bilayer Cu2WS4 by ML-r²SCAN+rVV10 (remark: this method failed a lab check) → work of separation 0.274 J/m²
bilayer TiVSe4 by ML-r²SCAN+rVV10 (remark: this method failed a lab check) → work of separation 0.349 J/m²
bilayer GeO by ML-r²SCAN+rVV10 (remark: this method failed a lab check) → work of separation 0.439 J/m²
bilayer Mg3Sb2S6 by ML-r²SCAN+rVV10 (remark: this method failed a lab check) → work of separation 0.332 J/m²
bilayer Ag2MgSe2O6(H2O)2 by ML-r²SCAN+rVV10 (remark: this method failed a lab check) → work of separation 0.399 J/m²
bilayer Cd3Te2O6Br2 by ML-r²SCAN+rVV10 (remark: this method failed a lab check) → work of separation 0.336 J/m²
bilayer TcF3 by ML-r²SCAN+rVV10 (remark: this method failed a lab check) → work of separation 0.329 J/m²
bilayer Nb2PdS6 by ML-r²SCAN+rVV10 (remark: this method failed a lab check) → work of separation 0.350 J/m²
bilayer NbV2Se3 by ML-r²SCAN+rVV10 (remark: this method failed a lab check) → work of separation 0.386 J/m²
bilayer CaHBr by ML-r²SCAN+rVV10 (remark: this method failed a lab check) → work of separation 0.278 J/m²
bilayer LiSeH by ML-r²SCAN+rVV10 (remark: this method failed a lab check) → work of separation 0.218 J/m²
bilayer MnSiTe3 by ML-r²SCAN+rVV10 (remark: this method failed a lab check) → work of separation 0.289 J/m²